Surrogate-model predictions

Q: What does ML-r2SCAN+rVV10 give for a D022 NbGa3(101)/tetragonal NbAs(103) junction?
A: The work of separation is 2.1 J/m².

Task: estimate the ML-r2SCAN+rVV10 result for a tetragonal SrGa4(103)/hexagonal Be(10-11) junction.
Answer: work of separation 1.8 J/m²

Q: What does ML-r2SCAN+rVV10 give for P-62m Pd2Ge(10-10) on P-3m1 Nd2O2S(0001) (remark: this method failed a lab check: work of separation)?
A: The work of separation is 1.1 J/m².

Q: What does ML-r2SCAN+rVV10 give for an orthorhombic Ag3Sn(100)/tetragonal Ga2AsP(100) [zincblende (110)] junction (remark: this method failed a lab check: work of separation)?
A: The work of separation is 0.9 J/m².

Q: What does ML-r2SCAN+rVV10 give for R-3m NaRhO2(0001) on P-3m1 Ge2As2Te5(0001)?
A: The work of separation is 0.7 J/m².

Q: What does ML-r2SCAN+rVV10 give for a bcc Cs(100)/tetragonal Mo2B(001) junction?
A: The work of separation is 1.2 J/m².

Task: estimate the ML-r2SCAN+rVV10 result for Fd-3m Bi2Ir2O7(110) on Imm2 Cu2GeTe3(010).
Answer: work of separation 1 J/m²

Q: What does ML-r2SCAN+rVV10 give for an orthorhombic RuB2(110)/cubic YSe(100) junction?
A: The work of separation is 2 J/m².

Task: estimate the ML-r2SCAN+rVV10 result for Zn(0001) in contact with Zr-terminated SrZrO3(101) (orthorhombic perovskite type) (remark: this method failed a lab check: a work of adhesion's change between two substrates).
Answer: work of separation 0.8 J/m²

Task: estimate the ML-r2SCAN+rVV10 result for a tetragonal SrGa4(101)/antiperovskite Ti3InN(100) junction.
Answer: work of separation 2.4 J/m²

Q: What does ML-r2SCAN+rVV10 give for Pm-3m ScAl3(110) on Cmce LaOS(111) (remark: this method failed a lab check: work of separation)?
A: The work of separation is 1.6 J/m².

Task: estimate the ML-r2SCAN+rVV10 result for Pt3Sn(111) on Sb2O3(100) (valentinite structure) (remark: this method failed a lab check: a work of adhesion's change between two substrates).
Answer: work of separation 0.7 J/m²

Task: estimate the ML-r2SCAN+rVV10 result for I4/mmm NbPd3(001) on Pm-3m YZn(100).
Answer: work of separation 3.5 J/m²

Q: What does ML-r2SCAN+rVV10 give for a CaCu5-type YCo5(0001)/monoclinic BiVO4(11-1) junction (remark: this method failed a lab check: work of separation)?
A: The work of separation is 1.8 J/m².

Q: What does ML-r2SCAN+rVV10 give for a fluorite-type NiSi2(111)/body-centered tetragonal In(101) junction?
A: The work of separation is 1.3 J/m².

Q: What does ML-r2SCAN+rVV10 give for a β-Mn-type Mo3Al2C(100)/cubic RbCl(100) junction (remark: this method failed a lab check: work of separation)?
A: The work of separation is 0.7 J/m².